| compound | space group | case | theory | E_f [eV] |
|---|---|---|---|---|
| rhombohedral Pt2 Rb1 S3 | R-3m, rhombohedral | neutral S vacancy (V_S), S-rich | ML-r²SCAN+rVV10 | 2.72 |
| InGa4Sb5 | Pc | neutral In vacancy, In-rich | ML-r²SCAN+rVV10 | 2.10 |
| rhombohedral Ga1 O3 Sc1 | R-3c, rhombohedral | neutral O vacancy (V_O), O-rich | ML-r2SCAN meta-GGA | 5.62 |
| cubic Ce1 Ga2 In1 | Fm-3m, cubic | neutral In vacancy (V_In), In-rich | ML-DFT (PBEsol) | 1.27 |